Machine-learning estimates, not calculations

At the ML-estimated HSE06 level, a complex of Al substituting for C and one Mg atom in place of a host Si atom at nearest-neighbour separation in 4H-SiC shows a binding energy (positive if they attract) (Al_C(+2) + Mg_Si(+1) → Al_C–Mg_Si(+3)) of 2.21 eV.
According to estimated HSE06, Ag on Hf's site next to interstitial Fe in monoclinic HfO2 has an equilibrium binding energy at mid-gap of 1.96 eV.
At the ML-estimated HSE06 level, C on Ga's site next to La on Ga's site in wurtzite GaN shows a pair binding energy (C_Ga(+1) + La_Ga(0) → C_Ga–La_Ga(+1)) of 0.88 eV.
At the ML-estimated HSE06 level, a single As atom replacing N in the first coordination shell of one W atom in place of a host Al atom in wurtzite AlN [P63mc] shows a binding energy (positive if they attract) (As_N(0) + W_Al(0) → As_N–W_Al(0)) of 0.95 eV.